Within ML-DFT (r2SCAN), monoclinic Li2Ca3Tl2In9Ga3 [C2/m, monoclinic] is found to have a ħω_p of 4.16 eV.

a-Ge0.55Te0.45O2 was studied in ML-r2SCAN+rVV10 (remark: a learned potential made the glass), where its E equals 50.5 GPa.

rhombohedral Sr3P2O8(0001)/orthorhombic Y3TaO7(110) was studied in ML-r2SCAN+rVV10 (remark: this method failed a lab check), where its ideal work of separation equals 1.09 J/m2.

Within ML-DFT (r2SCAN), tetragonal Mg8Ga3Co2SiRu6 [P4/mmm, tetragonal] is found to have a shear modulus G of 67 GPa.

Within ML-DFT (r2SCAN), Zr2TaN2 [Cmce] is found to have a formation energy per atom of -1.50 eV per atom.

Within ML-r2SCAN+rVV10, amorphous Si51Sn49 oxide (remark: a learned potential made the glass) is found to have an E of 78 GPa.

amorphous As39Sb12Si11Te38 was studied in ML-r2SCAN+D3 (remark: a learned potential made the glass), where its estimated E_g (without band tails) equals 1.15 eV.

the Ge(110)/NbZn3 interface was studied in ML-DFT (r2SCAN), where its specific interfacial energy equals 0.95 J/m2.

Se on Si's site in SiO2 [Pm-3m] was studied in an ML model of the study of a defect (r2SCAN, against HSE06's band edges) (remark: further charges may be stable), where its defect formation energy at mid-gap under the most favorable growth conditions equals 2.06 eV.

the AlGaN2(000-1)/Zr5Pb3 interface was studied in ML-DFT (r2SCAN), where its specific interfacial energy equals 0.35 J/m2.

Within ML-r2SCAN+rVV10 with HSE06 band edges, a rock-salt InTe(100) contact on trigonal BaMg2P2(10-11) (remark: this method failed a lab check) is found to have an electron barrier height of 0.97 eV.

Within ML-HSE06+SOC, Si0.28125Ge0.71875/Hg0.3125Cd0.0625Mg0.625S on Ge(110) (remark: this method failed a lab check) is found to have a VBO (Si0.28125Ge0.71875 relative to Hg0.3125Cd0.0625Mg0.625S) of 1.97 eV.

The (100) surface of Zn4NiSe5 [Cmc21] was studied in ML-DFT (r2SCAN), where its IP equals 5.68 eV.

Fe2CoNi5 [R3] was studied in ML-DFT (r2SCAN), where its ħω_p equals 5.74 eV.

The (110) surface of cubic Ru2ZnSi [Fm-3m, cubic] was studied in ML-DFT (r2SCAN), where its electron work function equals 4.79 eV.

Within an ML model of a dielectric-dependent hybrid+SOC, Sr0.5Pb0.5SnO3/Ba0.5Sr0.5HfO3 on PbZr0.5Sn0.5O3(001) (remark: this method failed a lab check) is found to have a CBO (Ba0.5Sr0.5HfO3 relative to Sr0.5Pb0.5SnO3) of 1.97 eV.

Within ML-DFT (r2SCAN), CaZr2NiO4 [P-3] is found to have a compression modulus of 144 GPa.

the junction between Ga0.5Al0.5P and Al0.25Ga0.75As0.6875P0.3125 (substrate: GaAs(001)) was studied in ML-HSE06+SOC (remark: this method failed a lab check), where its VBO (Al0.5Ga0.5P relative to Al0.25Ga0.75As0.6875P0.3125) equals -0.37 eV.

Fm-3m Pd(100) on Fm-3m K2PtCl6(100), fit 4 was studied in ML-r2SCAN+rVV10 with HSE06 band edges (remark: this method failed a lab check), where its electron barrier height equals 0.61 eV.

Within ML-DFT (r2SCAN), monoclinic Ca4Sc4Bi [Pm, monoclinic] is found to have an estimated band gap of 0.00 eV.

A dilute Hf solute in Ag [Fm-3m] was studied in ML-DFT (r2SCAN), where its enthalpy of solution from the pure element equals 0.55 eV.

The (20-3) surface of BiS2 [C2/m] (from the bulk band edges) was studied in ML-r2SCAN+rVV10, where its IP equals 5.43 eV.

the Pd3Fe/HfO2 interface was studied in ML-DFT (r2SCAN) (remark: a learned potential made the glass), where its unrelaxed W_ad equals 1.31 J/m2.

the junction between PbTi0.25Hf0.75O3 and KNbO3 (substrate: Ba0.5Sr0.5Zr0.75Ti0.25O3(001)) was studied in an ML model of a dielectric-dependent hybrid+SOC (remark: this method failed a lab check), where its CBO (KNbO3 relative to PbHf0.75Ti0.25O3) equals -1.04 eV.